These calculated values have been blurred a little, so none is exact

Crystal & Case & Theory & Remark & Association energy ((Si(Hf)–W(Hf))′′′ from Si(Hf)′′ + W(Hf)′, > 0 is attractive) [eV] \\
\hline
monoclinic HfO2 & tungsten–silicon complex (W(Hf)–Si(Hf)) & approximate HSE06 & some electrons of Si_Hf–W_Hf(-3) may be the host's own; some electrons of Si_Hf(-2) may be the host's own & -0.97 \\